Rough figures, taken from calculations and perturbed at random.

As for N migration by the vacancy mechanism in C (Fd-3m, diamond-cubic, on C's site, paired with a vacancy of C, charge -1, unpaired electrons: 2) (remark: If the spin changes on the way, to 0 unpaired electrons, the barrier in r2SCAN could be as low as 5.76 eV; If the spin changes on the way, to 0 unpaired electrons, the barrier in HSE06 could be as low as 6.05 eV, or lower if opposite spins part), the ΔEm for 3D migration with approximate DFT-HSE06 comes out at about 7.2 eV.
If approximate DFT-r2SCAN is used for diffusion of Ti-site Y via Ti vacancies in tetragonal titanium oxide TiO2 (No. 141, anatase, charge state -5) (remark: The guest and the vacancy have formal charges of one sign, so they may repel, and be kept together only by the definition), the resulting highest saddle-point energy for solute jumps is about 1.76 eV.
For a system consisting of the Cu Σ5(210) GB with interstitial C (site 1) and substitutional S (large-volume site), the approximate r²SCAN (Ansatz, relaxing) ΔE_seg per defect is about -0.60 eV.
With exchange and correlation described by approximate DFT-HSE06, the donor ionization energy (+1/0) for B on Be's site next to Li on Be's site in wurtzite BeO (P63mc) is about 9.2 eV.
Question: For cadmium substituted for aluminum or gallium at the interface between Al0.5Ga0.5As and the GaAs(001) substrate (impurity sheet density 1.56×10¹⁴ cm⁻²), what is the bulk-to-interface segregation energy ΔE_seg (Al0.5Ga0.5As bulk reference) in approximate DFT-r2SCAN? Answer: about -0.01 eV.
Next is interstitial Al in the amorphous film of an a-Ti0.50Si0.50/Si contact (site 1, 2 Ti and 6 Si neighbors, wide sample 3), where approximate r²SCAN (VASP, relaxed) puts the n-SBH change at about 0.21 eV.
In the approximate HSE06 + SOC description of a GaP/AlAsP (18.75% P) heterostructure (substrate: GaP(001)), the electron barrier from GaP into AlAs0.8125P0.1875 is about -0.5 eV.
When P on Ge's site next to P on Si's site in zinc-blende SiGe (F-43m, an ordered alloy) (remark: P_Ge–P_Si(+2) can rearrange into a lower defect; P_Ge–P_Si can rearrange into a lower defect) is treated with approximate DFT-r2SCAN, the double donor level (+2/+1) above Ev is about -0.28 eV.
The approximate DFT-r2SCAN result for the metastable acceptor ionization energy (0/-1) of a pair made of Zr incorporated on the Si sublattice and P incorporated on the Si sublattice in α-quartz SiO2 (remark: the host may rearrange around P_Si–Zr_Si(-1)) is about 4.6 eV.
Checked the approximate r²SCAN+rVV10 unrelaxed work of adhesion for ML Sb2Te3 in contact with Mo (111) and got about 2.4 J/m2.
Checked the approximate DFT-HSE06 transition level (+4/+3) below Ec for N on O's site next to Sc on Hf's site in HfZrO4 (Pc, an ordered alloy) (remark: the host may rearrange around N_O–Sc_Hf(+4)) and got about 4.68 eV.
Density functional theory with approximate r²SCAN+rVV10 with HSE06 band edges puts the hole barrier from TeO2 into HfNCl for the 2D heterostructure HfNCl/TeO2 (remark: this method failed a lab check: barrier for holes) at about 1.4 eV.
Within approximate DFT-r2SCAN, the E_mig within the (0 0 1) plane for Br migration by the interstitial mechanism in MoS2 (P63/mmc, bulk 2H, charge -1) (remark: r2SCAN's barrier changed by -0.31 eV from the smaller supercell to the larger, so it may not be converged in the cell's size) comes to about 1.5 eV.
